Ac3O4I (P4/mmm) | ML-HSE06 | predicted least direct gap 4.18 eV